Estimated by a model fitted to DFT

[ML-HSE] CuAu-I ordered In0.5Ga0.5As, Cd replacing Ga complexed with a H interstitial defect, an ordered alloy: pairing energy for neutral defects (> 0 is attractive) = 1.23 eV
[ML-estimated r²SCAN] 4H-SiC, diffusion of the As_C-v_C complex, triply positive: migration barrier = 5.74 eV
[ML-predicted HSE] rutile TiO2 (P42/mnm), Ni on Ti's site next to Sr on Ti's site: pairing energy for neutral defects (> 0 is attractive) = 0.67 eV
[estimated HSE] baddeleyite-type HfO2, F interstitial defect complexed with a Li interstitial defect: pairing energy for F_i[0] + Li_i[+] ⇌ (F_i-Li_i)[+] (> 0 is attractive) = 0.45 eV